Surrogate-model predictions

hexagonal SrCuAs(11-20)/cubic PbSe(111) junction
functional: surrogate r2SCAN+rVV10
work of interfacial separation: 1.08 J/m²

tetragonal TaMoN(001)/rock-salt LiF(100) junction
functional: surrogate r2SCAN+rVV10
remark: this method failed a lab check: work of separation
work of interfacial separation: 0.7 J/m²